Surrogate-model predictions

When an extra, interstitial Na atom beside an extra, interstitial F atom in alpha-quartz SiO2 is calculated with ML-predicted HSE06 (remark: shallow levels aren't counted), the +1/0 thermodynamic level below the CBM is 6.89 eV.
When the Mo_B-O_N complex in cubic BN is calculated with ML-estimated HSE06 (remark: shallow levels aren't counted), the +4/+3 transition level relative to the CBM (downward) is 5.74 eV.
We ran ML-predicted HSE06 on one Cd atom in place of a host In atom as a nearest neighbour of substitutional F on the O site in InGaZnO4 (P2/m) (an ordered alloy) (remark: shallow levels aren't counted) and found that its CBM-referenced depth of ε(+1/0) is 2.75 eV.
When the As_Ga-Hf_Ga complex in β-Ga2O3 is calculated with surrogate HSE06 (remark: shallow levels aren't counted), the depth of the +3/+1 level below the CBM is 1.69 eV.
When Ge substituting for In paired with a N_i interstitial in zinc-blende InP is calculated with surrogate HSE06 (remark: shallow levels aren't counted), the CBM-referenced depth of ε(+1/0) is 0.92 eV.
We ran estimated HSE06 on the 1NN complex of one N atom in place of a host O atom with a single N atom replacing O in monoclinic HfO2 (remark: shallow levels aren't counted) and found that its CBM-referenced depth of ε(+3/+2) is 3.66 eV.
We ran estimated HSE06 on a nearest-neighbor pair of a Fe interstitial and Cl on the Ge site in Ge-I (remark: shallow levels aren't counted) and found that its distance of the 0/-1 level below the conduction band is 0.11 eV.